# Surrogate-model predictions for possibly hypothetical materials (not first-principles results)

trigonal Ir8Mg7Ni (space group P3m1, trigonal)
functional: ML-r2SCAN
intrinsic resistivity at 300 K: 13 μΩ cm

LiAl3As2Se2 (space group P-4m2), Li migration by the interstitial mechanism, charge: 1, path: the easiest
functional: ML-HSE06 on a learned potential's paths
migration energy: 0.5 eV

orthorhombic AgBiCdY5 (space group Fmmm, orthorhombic), neutral vacancy on the Bi sublattice, Bi-rich limit
functional: ML-r2SCAN
defect formation enthalpy ΔH_f: 3.7 eV

BaOS (space group Pbca)
functional: ML-HSE06
predicted E_gap: 3.4 eV